Calculated results with some random noise added

wurtzite GaN, complex of substitutional C on the N sublattice and a Mg_Ga substitution; approximate HSE06 (remark: the host may rearrange around C_N(+3)); binding energy (attraction positive) for C_N(+3) + Mg_Ga(-1) → C_N–Mg_Ga(+2) 1.97 eV
silicon, In-on-Si substitution with N on the Si sublattice as its nearest neighbour; approximate HSE06; neutral complex dissociation energy 1.98 eV
2H-WSe2 in P63/mmc, N on Se's site next to N on Se's site; approximate HSE06; binding energy (positive if they attract) (N_Se(0) + N_Se(0) → N_Se–N_Se(0)) 0.52 eV
4H-SiC, missing Si atom paired with a V_Si vacancy; approximate HSE06 (remark: v_Si–v_Si(-3) can rearrange into a lower defect; the host may rearrange around v_Si–v_Si(-3); v_Si can rearrange into a lower defect); fixed-charge binding energy (q = -3) -0.83 eV
2H-MoS2 in P63/mmc, F occupying one S site adjacent to a vacant Mo site; approximate HSE06; binding energy (positive if they attract) (F_S(0) + v_Mo(-1) → F_S–v_Mo(-1)) 2.6 eV
bulk hexagonal BN, Al replacing a B atom paired with C on the B site; approximate HSE06; neutral binding energy 0.31 eV
hexagonal La2O3 in P-3m1, one O atom in an interstitial position and one O atom in an interstitial position side by side; approximate HSE06; binding energy (positive if they attract) (Fermi level at mid-gap) 0.54 eV
monoclinic ZrO2 in P21/c, C on O's site next to Mg on Zr's site; approximate HSE06 (remark: the host may rearrange around C_O(+4)); binding energy for C_O(+4) + Mg_Zr(-2) → C_O–Mg_Zr(+2) 2.96 eV
monoclinic HfO2 in P21/c, one H atom in an interstitial position adjacent to one Y atom in place of a host Hf atom; approximate HSE06; neutral complex dissociation energy 5.53 eV
zinc-blende SiGe in F-43m, P on the Si site paired with P replacing a Si atom, an ordered alloy; approximate HSE06 (remark: P_Si–P_Si(+2) can rearrange into a lower defect; P_Si–P_Si can rearrange into a lower defect; P_Si(+1) can rearrange into a lower defect); binding energy for E_F pinned at the valence band's top -0.34 eV
germanium, tin atom occupying a germanium site next to an extra, interstitial fluorine atom; approximate HSE06; binding energy (positive if they attract) (between neutral defects) 0.74 eV
tetragonal SrTiO3, F_O-H_i complex; approximate HSE06 (remark: sensitive to the host's soft mode; the perfect host can distort, which the reference lacks); binding energy with the Fermi level at mid-gap -0.22 eV
rock-salt MgO, nearest-neighbor pair of Na replacing a Mg atom and an Al atom occupying a Mg site; approximate HSE06; complex binding energy with E_F at mid-gap 0.58 eV
InGaZnO4 in P2/m, nearest-neighbour pair of substitutional N on the O site and the W-on-In substitution, an ordered alloy; approximate HSE06; energy lowering upon pairing, N_O(-1) + W_In(+2) → N_O–W_In(+1) 1.62 eV
tetragonal GeO2, Ga_Ge-N_O pair; approximate HSE06 (remark: Ga_Ge–N_O(+4) may not be converged; N_O(+5) can rearrange into a lower defect; N_O(+5) may not be converged; the host may rearrange around N_O(+5)); Fermi-level-dependent binding energy at the valence band's top 2.99 eV
α-Al2O3, C_Al substitutional defect in the first coordination shell of N on the O sublattice; approximate HSE06 (remark: C_Al–N_O(-6) can rearrange into a lower defect; C_Al–N_O(-6) has rearranged away from the named sites; some electrons of C_Al–N_O(-6) may be the host's own; C_Al–N_O(-6) may not be converged; the host may rearrange around C_Al–N_O(-6); the host may rearrange around C_Al(-3)); association energy for C_Al(-3) + N_O(-1) + 2 e⁻ → C_Al–N_O(-6) 0.16 eV